Estimated by a model fitted to DFT

We ran ML-r2SCAN+rVV10 on TmMg (110)/NdSb (100) and found that its ideal work of separation (W_sep) is 1.49 J m-2. When YF₃ (101)/NaTmS₂ (0001) is calculated with ML-r2SCAN+rVV10, the ideal work of separation (W_sep) is 0.58 J m-2. When ZrGeTe₄ (010)/rhombohedral BaTiO₃ (112̄0) is calculated with ML-r2SCAN+rVV10, the ideal work of separation (W_sep) is 0.4 J m-2. We ran ML-r2SCAN+rVV10 on HfH₂ (112)/Zr₃AlN (021) and found that its ideal work of separation (W_sep) is 2.67 J m-2. We ran ML-r2SCAN+rVV10 on Pm-3m LaPb3(111) on Fm-3m Co2FeAl(111) and found that its ideal work of separation (W_sep) is 2.49 J m-2. We ran ML-r2SCAN+rVV10 on PtIn₂ (111)/CoGa₃ (111) and found that its ideal work of separation (W_sep) is 1.67 J m-2. We ran ML-r2SCAN+rVV10 on Nb₅Se₄ (100)/Mo₅Ge₃ (110) and found that its ideal work of separation (W_sep) is 1.59 J m-2. We ran ML-r2SCAN+rVV10 on Sn (100)/ScAl₃C₃ (0001) (remark: this method failed a lab check: work of separation) and found that its ideal work of separation (W_sep) is 1.76 J m-2. When Gd₃BiO₃ (100)/Na₂S (111) is calculated with ML-r2SCAN+rVV10, the ideal work of separation (W_sep) is 0.47 J m-2. We ran ML-r2SCAN+rVV10 on TmAu (111)/FeRh (110) and found that its ideal work of separation (W_sep) is 2.94 J m-2. We ran ML-r2SCAN+rVV10 on Cmc21 BaZnF4(010) on I4/mcm TlInTe2(110) and found that its ideal work of separation (W_sep) is 0.39 J m-2. We ran ML-r2SCAN+rVV10 on Pnma Pt3Ge2(101) on R-3m Bi(0001) and found that its ideal work of separation (W_sep) is 0.93 J m-2. When Nb₄O₅ (201)/NbC (100) is calculated with ML-r2SCAN+rVV10, the ideal work of separation (W_sep) is 1.62 J m-2. We ran ML-r2SCAN+rVV10 on Fe₃O₄ (100)/RuSe₂ (100) (remark: this method failed a lab check: work of separation) and found that its ideal work of separation (W_sep) is 1.47 J m-2. When Cs (100)/AgScO₂ (011̄2) is calculated with ML-r2SCAN+rVV10 (remark: this method failed a lab check: work of separation), the ideal work of separation (W_sep) is 0.67 J m-2. We ran ML-r2SCAN+rVV10 on MgPd (110)/LaZn (111) and found that its ideal work of separation (W_sep) is 2.13 J m-2. When P63/mmc Ru(10-11) on Pm-3m TbHg(110) is calculated with ML-r2SCAN+rVV10, the ideal work of separation (W_sep) is 3.65 J m-2. We ran ML-r2SCAN+rVV10 on NbSi₂ (101̄0)/GaP (110) (remark: this method failed a lab check: work of separation) and found that its ideal work of separation (W_sep) is 1.66 J m-2. We ran ML-r2SCAN+rVV10 on P63/mmc V2AlC(10-10) on Fm-3m NdSe(100) and found that its ideal work of separation (W_sep) is 1.35 J m-2. We ran ML-r2SCAN+rVV10 on RuAl (100)/NaCl (100) (remark: this method failed a lab check: work of separation) and found that its ideal work of separation (W_sep) is 0.88 J m-2. We ran ML-r2SCAN+rVV10 on R-3 Ba2BiSbO6(10-14) on F-43m ScPtSb(110) and found that its ideal work of separation (W_sep) is 1.89 J m-2. When Rh₂P (110)/Ti₂N (210) is calculated with ML-r2SCAN+rVV10, the ideal work of separation (W_sep) is 3.73 J m-2. When Rh (111)/TcP₃ (100) is calculated with ML-r2SCAN+rVV10 (remark: this method failed a lab check: work of separation), the ideal work of separation (W_sep) is 3.68 J m-2. When P63/m Nb3S4(11-20) on Pm-3m ZrRu(100) is calculated with ML-r2SCAN+rVV10, the ideal work of separation (W_sep) is 2.47 J m-2.